NdGdCu2O2Te2 (P4mm) by ML-r²SCAN → electron effective mass 2.3 mₑ
CaBiNiO5 (P21/c) by ML-r²SCAN+U → electron effective mass 4 mₑ
ZnV4O8F4 (P1) by ML-r²SCAN+U → electron effective mass 4 mₑ
C6H4CuN4O2 (P21/c) by ML-r²SCAN+rVV10 → electron effective mass 17 mₑ
AsIn2F6 (P-1) by ML-r²SCAN+U → electron effective mass 1.0 mₑ
NaTl2InBr4 (P2/m) by ML-r²SCAN+rVV10 → electron effective mass 0.3 mₑ
BaPtSeO6 (P312) by ML-r²SCAN → electron effective mass 1.6 mₑ
Li2W5S12 (P2) by ML-r²SCAN+rVV10 → electron effective mass 1.5 mₑ